Estimated by a model fitted to DFT

formula & theory & remark & result \\
\hline
GdSb (100) with a Zr9S2 (001) overlayer & estimated r2SCAN+rVV10 & - & separation work 2.7 J/m^2 \\
CdO (100) with a MoSi2 (110) overlayer & estimated r2SCAN+rVV10 & this method failed a lab check: work of separation & separation work 1.6 J/m^2 \\
ThOS (001) with a SrGa4 (112) overlayer & estimated r2SCAN+rVV10 & this method failed a lab check: work of separation & separation work 0.7 J/m^2 \\
SnS2 (0001) with a Na2Se (111) overlayer & estimated r2SCAN+rVV10 & - & separation work 0.3 J/m^2 \\
KCuO2 (110) with an YCuS2 (100) overlayer & estimated r2SCAN+rVV10 & - & separation work 0.9 J/m^2 \\
ThSe2 (100) with an AuSn4 (010) overlayer & estimated r2SCAN+rVV10 & this method failed a lab check: work of separation & separation work 0.5 J/m^2 \\
CuInO2 (01-12) with a NbC (100) overlayer & estimated r2SCAN+rVV10 & this method failed a lab check: work of separation & separation work 1.8 J/m^2 \\
ScPt3 (110) with an AuSn (10-11) overlayer & estimated r2SCAN+rVV10 & - & separation work 3.1 J/m^2 \\
Pd (001) on top of V-terminated SrVO3 (001) & estimated r2SCAN+rVV10 & this method has passed no lab check, and failed one on pairs that react & ideal work of separation (W_sep) 1.7 J/m^2 \\
CuTe (001) with a ZrMo2 (100) overlayer & estimated r2SCAN+rVV10 & - & separation work 2.6 J/m^2 \\
CsICl2 (11-20) with a PaAs2 (001) overlayer & estimated r2SCAN+rVV10 & this method failed a lab check: work of separation & separation work 0.8 J/m^2 \\
NaScO2 (10-11) with a WN (10-10) overlayer & estimated r2SCAN+rVV10 & this method failed a lab check: work of separation & separation work 0.5 J/m^2 \\
Ta2GaC (0001) with a PtSe2 (0001) overlayer & estimated r2SCAN+rVV10 & - & separation work 2.4 J/m^2 \\
Al3Sc (111) on top of CdF2 (111) & estimated r2SCAN+rVV10 & this method failed a lab check: a work of adhesion's change between two substrates & ideal work of separation (W_sep) 1.3 J/m^2 \\
tetragonal MoO2 (101) with a NiTe2 (0001) overlayer & estimated r2SCAN+rVV10 & - & separation work 0.8 J/m^2 \\
TaP (103) with a ScPt (110) overlayer & estimated r2SCAN+rVV10 & - & separation work 2.4 J/m^2 \\
LuIr2 (100) with a Li (100) overlayer & estimated r2SCAN+rVV10 & - & separation work 2.7 J/m^2 \\
LaCuOSe (102) with a CaMg2Sb2 (0001) overlayer & estimated r2SCAN+rVV10 & - & separation work 0.9 J/m^2 \\
PtS2 (0001) with a Nb3Si2 (110) overlayer & estimated r2SCAN+rVV10 & this method failed a lab check: work of separation & separation work 2.4 J/m^2 \\
ScS (100) with a Hf (10-10) overlayer & estimated r2SCAN+rVV10 & - & separation work 1.9 J/m^2 \\
TiO2 (110) (P4_2/mnm) with a Nb3B2 (100) overlayer & estimated r2SCAN+rVV10 & this method failed a lab check: work of separation & separation work 2.6 J/m^2 \\
Co2Si (100) with a NbAs (001) overlayer & estimated r2SCAN+rVV10 & - & separation work 5.2 J/m^2 \\
BaZrN2 (001) with a RuSe2 (100) overlayer & estimated r2SCAN+rVV10 & - & separation work 0.8 J/m^2 \\
Pm-3m CoAl(110) on Pnma TiB(001) & estimated r2SCAN+rVV10 & - & separation work 3.8 J/m^2 \\